Estimates, from a fitted model

# ML-estimated energy gap [eV]; ML-estimated bulk modulus [GPa]; ML-estimated characteristic Debye temperature [K]
Al2CuS4 is 1.47 90 375
In1.9O3Sn0.1 is 3.67 170 418
RbPb2Cl1.1Br3.9 is 3.67 16 124
Zn0.8S0.55Ga0.45P0.2 is 2.06 64 312
Ga2GeNa2Te6 is 1.30 19 150
H8N2Se is 4.44 11 261
EuCdGe0.8Si0.2Se4 is 2.24 39 195
Nd0.5Sm0.5ScO3 is 5.34 170 510
Ga0.99Al0.01N is 3.38 200 633
BaAu2O3F2 is 2.39 75 222
AgTe11Tl15Y6 is 0.76 33 139
Pb0.51Ba0.49F2 is 5.68 49 233
Sr0.99Ga0.01Sb0.01Te0.99 is 3.44 37 204
Cu1.782Co0.018S is 2.09 90 265
Li1.25Cu0.75ZnSnS4 is 2.02 54 314
KScSe0.6S1.4O6 is 4.58 40 355
CuGeInTe4 is 0.75 32 186
TlAlF4·2H2O is 5.56 28 290
ScAg3SBr3Cl is 2.22 32 148
Cl5DyK2 is 6.16 18 198
PrSe3Tb is 1.55 70 234
Sr1.68La0.32FeSbO6 is 2.20 160 481
CdNa2S6Si2 is 3.26 28 254
Hg0.92Ni0.08S is 1.51 47 145
Na3AlO3 is 4.65 64 498
Ba0.97Zn0.03Cd2As2 is 0.61 49 233
GaAs0.97P0.03 is 1.44 74 347
CuF3Rb is 3.24 49 303
FeK3S3 is 1.56 23 229
NdS4Sb (I41/acd, #142) is 1.90 49 249
AlAs0.78P0.22 is 2.13 78 407
C3O27Pb9Re3Rh is 2.53 45 205